At the ML-r²SCAN+D4 level, SnIn2Ni2 (space group P3m1) shows a bulk modulus K of 106 GPa. According to ML-r²SCAN, SrMn(SO4)2 (space group P-3) has a bulk modulus K of 48.5 GPa. According to ML-r²SCAN+rVV10, TiAlVSb2 (space group Cc) has a bulk modulus K of 95 GPa. At the ML-GGA-PBEsol level, TaZr6P7 (space group R-3) shows a bulk modulus K of 151 GPa. At the ML-r²SCAN level, Ag2Ba (space group Imma) shows a bulk modulus K of 37.3 GPa. At the ML-r²SCAN+U level, VCa2BaF8 (space group P2/m) shows a bulk modulus K of 70 GPa. According to ML-r²SCAN+rVV10, InSc3Hf2Sb4 (space group R-3m) has a bulk modulus K of 82 GPa. At the ML-r²SCAN level, ordered Ta0.5Nb0.5MnC2 (space group I-4) shows a bulk modulus K of 231 GPa.